All values below are estimates from a machine-learned model of what the named method would give, not calculations or measurements. Some random noise has been added.

Modelling Sb(0001) on Si-terminated W5Si3(110) with N impurities at 3.0e14 cm⁻² between them (remark: not checked against measurements) with ML-predicted r2SCAN, one finds that the film-substrate work of separation (including relaxation, with the impurity remaining on the surface where it is more stable) is about 0.2 J/m2.
At the ML-predicted r2SCAN level, the segregation energy (minimum dopant energy over interface sites minus its energy within the semiconductor) for an extra Ta atom between lattice sites at the Si(100) face beneath a layer of AuCu3 (relaxed from COD 9013496) (remark: an idealized interface) is -1.7 eV.
Property: work of separation after relaxation; system: Al3Sc(111)/AlF3(01-12) with 7.6 atoms/nm² of Si between film and substrate (remark: this method failed a lab check: a work of adhesion's change between two substrates); ML-predicted r2SCAN+rVV10 value: 0.4 J/m2.
Going by ML-predicted r2SCAN, the solute segregation energy (energy with the dopant at its preferred interface site less that with it in the semiconductor) for a single Zr interstitial at the interface that SiGe(100) forms with ScGa2 (remark: an idealized interface) should be about -2.55 eV.
The ML-predicted r2SCAN prediction for the interface segregation energy of the Cr_i defect located at the Ge(111)/NiSi (MnP type) boundary (remark: an idealized interface) is -2.8 eV.
Entry for TiAl(101) on polar orthorhombic hafnia-type HfO2(110) with C at a dose of 8.2e14 cm^-2 between them (remark: this method failed a lab check: a work of adhesion's change between two substrates): ML-predicted r2SCAN+rVV10 relaxed film-substrate work of separation = 2.1 J/m2.
We consider the Ti/Si(100) heterointerface hosting a single C interstitial (remark: an idealized interface), for which the ML-predicted r2SCAN best-site segregation energy (interface minus semiconductor interior) is about -3.4 eV.
Here the binding energy Eb for neutral pair from neutral constituents (positive means attraction) for La on Si's site next to Zr on Si's site in zinc-blende SiGe (F-43m, an ordered alloy) is given by ML-predicted HSE06 as 2.1 eV.
For the overall cluster binding energy (all species neutral, positive when more stable than the fully separated parts) of a vacant site bordered by two Zn and two Ga in substitutional positions in diamond-cubic Ge (#227), ML-predicted HSE06 yields 3.03 eV.
Applied to a pair made of substitutional Ag and a Mo interstitial in silicon-I, ML-predicted HSE06 gives the complex binding energy (> 0 is attractive) for neutral pair from neutral constituents as 2.0 eV.
Based on ML-predicted HSE06, the pair binding energy for neutral defects (isolated defects minus complex) for the (Fe_Al–Bi_O) defect complex in alpha-aluminium oxide (R-3c, #167) is estimated at 2.2 eV.
Note that the ML-predicted r2SCAN segregation energy (best interface site versus semiconductor bulk, negative values favour pile-up) for the Os/Si(100) heterointerface hosting the Pt_i defect (remark: an idealized interface) is -2.3 eV.
